NH<sub>4</sub>H<sub>2</sub>PO<sub>2</sub> (#67), vacant nitrogen site (Va<sub>N</sub>) by ML-DFT-HSE06 (remark: further charges may be stable) -> (0/−1) level relative to the valence band maximum 4.1 eV
SrAu<sub>2</sub>Br<sub>8</sub> (#97) by ML-r²SCAN+rVV10 -> m<sub>e</sub>* 0.8 m0
In<sub>0.3125</sub>Ga<sub>0.6875</sub>As–Al<sub>0.375</sub>Ga<sub>0.625</sub>As<sub>0.8125</sub>P<sub>0.1875</sub> heterointerface, (001) orientation, at the in-plane lattice constant of InP by ML-HSE06 with spin–orbit coupling (remark: this method failed a lab check) -> valence band offset (first layer relative to the second layer) 0.1 eV
FeMn2O2(PO4)2 (P21/c) by ML-r²SCAN+U and HSE06 -> ε<sub>s</sub> 11
amorphous Cu6Se84Ba10 by ML-r²SCAN+rVV10 (remark: a learned potential made the glass) -> formation energy -0.2 eV per atom
amorphous Al<sub>2</sub>O<sub>3</sub>/Ti<sub>3</sub>Mn interface by ML-DFT-r2SCAN (remark: a learned potential made the glass) -> unrelaxed work of adhesion 3.7 J/m2
KBiS<sub>2</sub>(11-20) deposited on GaAs(100) by ML-r²SCAN+rVV10 (remark: this method failed a lab check) -> interfacial work of separation 0.8 J/m2
(101)-oriented Ba<sub>5</sub>Ag<sub>3</sub> surface (#140) by ML-DFT-r2SCAN -> surface formation energy 0.4 J/m2
In<sub>0.5</sub>Al<sub>0.1875</sub>Ga<sub>0.3125</sub>As–In<sub>0.8125</sub>Al<sub>0.1875</sub>As<sub>0.75</sub>P<sub>0.25</sub> heterointerface, (001) orientation, at the in-plane lattice constant of InAs<sub>0.5625</sub>P<sub>0.4375</sub> by ML-HSE06 with spin–orbit coupling (remark: this method failed a lab check) -> valence band offset (first layer relative to the second layer) 0.2 eV
Hf<sub>2</sub>Pd<sub>5</sub>Pt (#55) by ML-DFT-r2SCAN -> plasma energy ħω_p 2.3 eV
Ca3Hf2TiO9 (Pm), Ca and Ti on each other's sites, charge: 0 by ML-DFT-r2SCAN -> antisite pair formation energy (nearby sites) 2.0 eV
(0001)-oriented ordered Cs<sub>1.5</sub>Rb<sub>0.5</sub>RuO<sub>4</sub> surface (#164) by ML-DFT-r2SCAN -> surface formation energy 0.2 J/m2
GaN(0001) with a Pd<sub>2</sub>Si overlayer by ML-r²SCAN with HSE06 band edges (remark: this method failed a lab check) -> n-type Schottky barrier height 1.2 eV
P4/mmm NbRu(101) on R-3 Te4O9(0001) by ML-r²SCAN+rVV10 with HSE06 band edges (remark: this method failed a lab check) -> n-type Schottky barrier height 0.5 eV
In<sub>0.0625</sub>Al<sub>0.6875</sub>Ga<sub>0.25</sub>Sb–Al<sub>0.625</sub>Ga<sub>0.375</sub>As<sub>0.8125</sub>Sb<sub>0.1875</sub> heterointerface, (001) orientation, at the in-plane lattice constant of GaSb by ML-HSE06 with spin–orbit coupling (remark: this method failed a lab check) -> conduction band offset (second layer relative to the first layer) -0.6 eV
monolayer HfS2 on Ag(110) by ML-r²SCAN+rVV10 -> rigid work of separation 0.8 J/m2